Machine-learning estimates, not calculations

Compound	Space group	Case	Functional	Remark	Result
4H-SiC	-	In on C's site next to Zr on C's site	estimated HSE06	shallow levels aren't counted	E(+2/+1) − E_VBM 0.9 eV
cubic Y2O3	-	C on O's site next to interstitial Li	surrogate HSE06	-	binding energy (positive if they attract) (Fermi level at mid-gap) -0.01 eV
beta-Ga2O3	C2/m	Re_Ga-O_i pair	ML-predicted HSE06	-	charge-conserving binding energy for Re_Ga(+1) + O_i(-1) → Re_Ga–O_i(0) 2.09 eV
cuprite Cu2O	-	interstitially diffusing Ba in the +2 charge state	ML-predicted r2SCAN	-	kinetic barrier to long-range diffusion 0.52 eV
rutile SnO2	-	nearest-neighbor pair of a N interstitial and Sb substituting for Sn	ML-predicted HSE06	-	binding energy of the complex formed via Sb_Sn(+1) + N_i(+2) → Sb_Sn–N_i(+3) -0.8 eV
zinc-blende ZnS	-	substitutional Ta on the Zn site next to the S_Zn substitutional defect	surrogate HSE06	shallow levels aren't counted	depth of the +1/0 level below the CBM 1.41 eV
wurtzite BeO	P63mc	substitutional indium on the beryllium sublattice beside a Hf_Be substitution	ML-HSE06	shallow levels aren't counted	depth of the -2/-3 level below the CBM 0.32 eV
polar orthorhombic HfO2	Pca21	one P atom in place of a host Hf atom and the Li interstitial side by side	ML-predicted HSE06	shallow levels aren't counted	(0/-2) level measured from the valence band maximum 4.8 eV